Estimated by a model fitted to DFT

{"compound": "wurtzite aluminum nitride", "system": "antimony interstitial migration, +3 charge state", "method": "ML-predicted DFT-r2SCAN", "migration barrier [eV]": 1.99}
{"compound": "hcp cobalt", "system": "nitrogen interstitial migration", "method": "estimated DFT-r2SCAN", "migration barrier [eV]": 1.2}